Rough figures, taken from calculations and perturbed at random.

[approximate DFT-HSE06] The binding energy (positive if bound) for neutral defects for Al on Si's site next to B on Si's site in β-Si3N4 (P63/m) is about 0.93 eV.
The trap depth E$_{c}$ − E$_{t}$ (0/2-) for C on O's site next to Ca on Ga's site in beta-Ga2O3 (C2/m), according to approximate DFT-HSE06, is about 0.73 eV.
Here the binding energy (positive if bound) for neutral defects for Al on Si's site next to B on C's site in 4H-SiC (P63mc) is given by approximate DFT-HSE06 as about 0.99 eV.
Next is Rh(111) on top of KBr(110) (rock salt type) (remark: this method failed a lab check: a work of adhesion's change between two substrates), where approximate r²SCAN+rVV10 puts the W$_{sep}$ at 0.2 J/m².
Here the electron Schottky barrier shift Δφ$_{Bn}$ for Al for Si in plane 5 (site 1, with 1 Ge and 3 Si as neighbours) at a contact of amorphous Ti0.33(Si,Ge)0.67 on Si0.5Ge0.5, sample 4 is given by approximate r²SCAN (Ansatz, on VASP's structure, k points: 4) as about 0.84 eV.
The entry for bismuth substituted for nitrogen at the interface of AlN grown on GaN(0001) (2.85×10¹⁴ atoms/cm²) records the approximate DFT-r2SCAN E(solute at interface) − E(solute in bulk AlN) as about -2.1 eV.
The value we adopt for the approximate HSE06 + SOC conduction band step from ZnS$_{0.625}$Se$_{0.375}$ to ZnS$_{0.875}$Te$_{0.125}$ of ZnS$_{0.625}$Se$_{0.375}$/ZnS$_{0.875}$Te$_{0.125}$, pseudomorphic on ZnS$_{0.875}$Te$_{0.125}$(110) is about -0.1 eV.
Applied to the Ge/Si(110) heterojunction with B on an interfacial Ge or Si site (1.59×10¹⁴ atoms/cm²), approximate DFT-HSE06 gives the segregation energy relative to bulk germanium as about 0.13 eV.
For migration of the cobalt interstitial in rock-salt MgO (Fm$\bar{3}$m, #225, q = +1, unpaired electrons: 2), approximate DFT-r2SCAN gives the E$_{mig}$ for 3D diffusion as about 0.43 eV.
The approximate DFT-HSE06 functional places the metastable trap depth E$_{c}$ − E$_{t}$ (0/-) for interstitial H next to interstitial O in 4H-SiC (P63mc) at about 1.32 eV.
For the $\mathrm{Al_{Ga}}$-$\mathrm{Ge_{Ga}}$ associate in β-Ga$_{2}$O$_{3}$, the approximate DFT-HSE06 binding energy (positive if bound) for neutral defects is -0.19 eV.
With the approximate DFT-HSE06 functional, the binding energy (positive if bound) for neutral defects for the $\mathrm{O_{As}}$-$\mathrm{Se_{As}}$ associate in zinc-blende GaAs (remark: the host may rearrange around O_As–Se_As(0)) works out to 1.31 eV.
Note that the approximate DFT-r2SCAN E$_{mig}$ for 3D diffusion for vacancy-assisted diffusion of substitutional palladium on nickel sites in fcc Ni (Fm$\bar{3}$m, #225) is 1.2 eV.
